{"compound": "Pd4SbC2S", "space_group": "P-6m2", "method": "ML-r²SCAN", "longitudinal sound velocity [km/s]": 4.60}
{"compound": "Hf2CaZn6", "space_group": "No. 164", "method": "ML-r²SCAN", "longitudinal sound velocity [km/s]": 4.15}